GaRuO4 (P2/c) by ML-r2SCAN (remark: without LO-TO splitting) → top zone-centre optical mode 770 cm-1
NbAl₃ on an AlN(10-10) substrate by ML-r2SCAN with HSE06 band edges (remark: this method failed a lab check) → Φ_Bn 2.5 eV
melt-quenched amorphous 58.3SiO₂·14.3Al₂O₃·16SrO·11.4MgO by ML-HSE06 (remark: a learned potential made the glass) → estimated gap with tail states 5.5 eV
Hf₃BO (No. 62) by ML-PBEsol → compression modulus 191 GPa
Pm-3m Ti3InN(100) on P63mc AlN(10-10), fit 2 by ML-r2SCAN+rVV10 with HSE06 band edges (remark: this method failed a lab check) → Φ_Bn 2.5 eV
CsZn₄P₃ (No. 123) by ML-r2SCAN+rVV10 → compression modulus 46 GPa
La(0001) (P6₃/mmc) on a Ru₂Si(001) (Pnma) substrate by ML-r2SCAN+rVV10 (remark: this method failed a lab check) → W_sep 3.5 J m-2
Cr₃Ga on a Ge(110) substrate by ML-r2SCAN → interfacial energy γ 1.5 J m-2
ZrRu(111) (Pm-3m) on a CuInSe₂(101) (I-42d) substrate by ML-r2SCAN+rVV10 (remark: this method failed a lab check) → W_sep 2.8 J m-2
α-In₂Se₃ monolayer (octahedral In down)/AuAl₂(111) interface by ML-r2SCAN+rVV10 → unrelaxed W_sep 1.4 J m-2
Tm₂Zn₁₇ (No. 166) by ML-r2SCAN → formation energy -0.3 eV/atom
Er14TiBe7Cr5Pd42 (Pmma) by ML-r2SCAN → formation energy -0.8 eV/atom
PrMnNbSnF12 (P-1) by ML-r2SCAN+rVV10 → shear elastic modulus 17 GPa
Ca₂Be₄H₃ (No. 191), (0001) surface by ML-r2SCAN → surface energy γ 0.9 J m-2
PbTiO₃/LaAlO₃ heterostructure (substrate: SrTiO₃(001)) by an ML model of a dielectric-dependent hybrid + spin-orbit coupling (remark: this method failed a lab check) → band offset CBM(LaAlO₃) − CBM(PbTiO₃) 1.9 eV
SrF₂(111) (Fm-3m) on a WSe₂(0001) (P6₃/mmc) substrate by ML-r2SCAN+rVV10 (remark: this method failed a lab check) → W_sep 0.3 J m-2
Cr₃Co₂Ni₁₂W (No. 186), (10-10) surface by ML-r2SCAN → surface energy γ 2.4 J m-2
AcSbS₃ (No. 14) by ML-r2SCAN+rVV10 → shear elastic modulus 17 GPa
HfPtAu2 (Pmmn) by ML-r2SCAN → estimated bandgap 0.0 eV
AlAs₂ (No. 15), V_Al migration, path: the easiest by ML-HSE06 on a learned potential's paths → activation barrier for hopping 1.2 eV
Os₅Rh (No. 12) by ML-r2SCAN → compression modulus 367 GPa
melt-quenched amorphous 82SnO₂·18PbO by ML-r2SCAN+rVV10 (remark: a learned potential made the glass) → formation energy per atom (E_form) -1.7 eV/atom
antimony (Sb) (No. 166), Cr in dilute solid solution by ML-r2SCAN+rVV10 → enthalpy of solution from the pure element 1.0 eV
Zn₂Sn₃O₈ (No. 212), V_Sn by ML-r2SCAN with HSE06 band edges (remark: further charges may be stable) → (+1/0) level relative to the valence band maximum 1.4 eV
melt-quenched amorphous Sn₃₉Te₆₁ by ML-r2SCAN+D3 (remark: a learned potential made the glass) → formation energy per atom (ΔE_f) -0.1 eV/atom
Na₆GaCu₄AsO₁₂ (No. 4) by ML-HSE06 → estimated bandgap 2.2 eV
double-layer Sr₂CoO₂Br₂ by ML-r2SCAN+rVV10 (remark: this method failed a lab check) → work of separation W_sep 0.33 J m-2
ordered Al₀.₅In₀.₅ZnSn (No. 127) by ML-r2SCAN → compression modulus 56 GPa
Mg₂(BO₃)F (No. 62), N_O by ML-HSE06 (remark: further charges may be stable) → (0/-1) level relative to the valence band maximum 2.9 eV
Hf2ScGaSe4S2 (P21/m) by ML-r2SCAN+rVV10 and HSE06 → static dielectric constant 22
amorphous Mg34Si35La31 oxide by ML-HSE06 (remark: a learned potential made the glass) → estimated gap with tail states 5.5 eV
BaAgGaVSe₄ (No. 82), (001) surface by ML-r2SCAN+rVV10 → surface energy γ 0.6 J m-2